formula & space group & system & theory & result \\
\hline
CsRb₃K₂I₆ & C2/m & - & ML-r2SCAN+rVV10 & estimated band-gap deformation potential dE_g/d ln V -2.09 eV \\
La₄Tl₆Zn₃Ni₂BAu & R3m & - & ML-r2SCAN & real part of the dielectric function at 633 nm -4.6 \\
SrPd₂O₃ & I4₁/amd & 300 K & ML-r2SCAN & Wigner coherence term as a percentage of total κL 8.4 \\
SrZn₂F₆ & C2/m & - & ML-r2SCAN shifted to the HSE06 gap & photovoltaic efficiency limit of a 0.5 μm film from direct optical transitions 0.0 % \\